However they are worded, all statements below give machine-learned estimates of the named method's results, not calculations or measurements. Some random noise has been added.

[surrogate r²SCAN] The interfacial work of separation for the interface between Ag(111) and C49-type TiSi₂(111) containing O at a coverage of 0.86 ML (remark: not checked against measurements) is 0.4 J/m².
As for an overlayer of Ni(001) on O-terminated PtCoO₂(0001) with a sheet density of 6.3e14 H atoms per cm² at the buried interface (remark: not checked against measurements), the relaxed separation work with surrogate r²SCAN comes out at 1.9 J/m².
Estimated energy of segregation (dopant at the optimal interface site minus dopant in the semiconductor) for a single Ga atom replacing Si at the buried interface of YNi-covered Si(100) (remark: an idealized interface) (surrogate r²SCAN): about -1.38 eV.
Within surrogate r²SCAN, the solute segregation energy (energy with the dopant at its preferred interface site less that with it in the semiconductor) for the F interstitial at the interface of Si(110) with an overlayer of V₃Ge (remark: an idealized interface) comes to -1.45 eV.
In the case of an interface holding Mn at a coverage of 3/4 ML between Cr(110) and baddeleyite-type HfO₂(111) (remark: this method failed a lab check: a work of adhesion's change between two substrates), the work of separation after relaxation from surrogate r²SCAN+rVV10 is 1.8 J/m².
The work of separation after relaxation obtained with surrogate r²SCAN for the Au(111)/MoB(112) boundary decorated with 8.7e14 C atoms per square centimetre (remark: not checked against measurements) is 1.0 J/m².
Surrogate HSE binding energy E_b for neutral defects (isolated defects minus complex) for the (Cl_Se + Coᵢ) complex in 2H-tungsten(IV) selenide: about 0.25 eV.
The surrogate r²SCAN data give the work of separation for the Ag(111)/CoSi₂(111) interface after the addition of 3.5 N atoms per square nanometre (remark: not checked against measurements) as 1.0 J/m².
[surrogate r²SCAN] The minimum segregation energy (interface minus semiconductor interior, at the most favourable site) for B on a host lattice site at the plane of contact between TiB₂ (AlB2 type) and Si(111) (remark: an idealized interface) is -0.5 eV.
Within surrogate HSE, the pair binding energy (energy released on pairing) for neutral defects for a Co_i-Ti_i pair in fluorite CeO2 comes to about 1.19 eV.
The entry for an interface holding B impurities at 1.1e15 cm⁻² between Au(001) and W₂C(101) (remark: this method has passed no lab check, and failed one on pairs that react) records the surrogate r²SCAN+rVV10 relaxed work of separation (cost per unit area of detaching the film, with the impurity on the more favourable face) as 1.9 J/m².
